Estimated by a model fitted to DFT

Q: What does ML-estimated r²SCAN+rVV10 give for P63/m Nb3Se4(10-10) on I4/mmm Ba2HfS4(001) (remark: this method failed a lab check: work of separation)?
A: The separation work is 0.9 J/m2.

Task: estimate the ML-estimated r²SCAN+rVV10 result for Ta2AlC(0001) [P6_3/mmc] grown on aluminum diboride (10-11) [P6/mmm].
Answer: separation work 4.7 J/m2

Task: estimate the ML-estimated r²SCAN+rVV10 result for LiTl(110) [Pm-3m] grown on Nb2Se(100) [C2/m].
Answer: separation work 1.4 J/m2

Q: What does ML-estimated r²SCAN+rVV10 give for P63/mmc Nb2GaC(0001) on I4/mmm NbGa3(101)?
A: The separation work is 4.1 J/m2.

Q: What does ML-estimated r²SCAN+rVV10 give for Cmcm YGe3(010) on I4/mmm Sr2TiO4(001) (remark: this method failed a lab check: work of separation)?
A: The separation work is 2.2 J/m2.

Task: estimate the ML-estimated r²SCAN+rVV10 result for Sr3Ti2O7(001) [I4/mmm] grown on potassium chloride (100) [Fm-3m].
Answer: separation work 0.3 J/m2

Task: estimate the ML-estimated r²SCAN+rVV10 result for potassium tetrachloroplatinate (100) [P4/mmm] grown on RbHoS2(0001) [R-3m].
Answer: separation work 0.8 J/m2

Task: estimate the ML-estimated r²SCAN+rVV10 result for palladium(111) [Fm-3m] grown on titanium ditelluride (0001) [P-3m1].
Answer: separation work 1.7 J/m2

Task: estimate the ML-estimated r²SCAN+rVV10 result for ScNi2(100) [Fd-3m] grown on sodium magnesium fluoride (101) [Pnma] (remark: this method failed a lab check: work of separation).
Answer: separation work 1.1 J/m2

Q: What does ML-estimated r²SCAN+rVV10 give for ScPt3(110) [Pm-3m] grown on Cu6Sn5(001) [C2/c]?
A: The separation work is 3.4 J/m2.

Q: What does ML-estimated r²SCAN+rVV10 give for PtSn(10-10) [P6_3/mmc] grown on dysprosium(0001) [P6_3/mmc]?
A: The separation work is 2.9 J/m2.

Task: estimate the ML-estimated r²SCAN+rVV10 result for Gd2BiO2(101) [I4/mmm] grown on zinc selenide (110) [F-43m] (remark: this method failed a lab check: work of separation).
Answer: separation work 0.6 J/m2

Task: estimate the ML-estimated r²SCAN+rVV10 result for Ti5Te4(100) [I4/m] grown on molybdenum mononitride (11-20) [P6_3mc].
Answer: separation work 2 J/m2

Task: estimate the ML-estimated r²SCAN+rVV10 result for Co2AlSi2(0001) [P-3m1] grown on ZrRh3(100) [Pm-3m].
Answer: separation work 4.6 J/m2

Task: estimate the ML-estimated r²SCAN+rVV10 result for niobium(110) [Im-3m] grown on potassium(110) [Im-3m].
Answer: separation work 0.8 J/m2

Q: What does ML-estimated r²SCAN+rVV10 give for aluminum fluoride (10-11) [R-3c] grown on BaMg2Bi2(0001) [P-3m1]?
A: The separation work is 1 J/m2.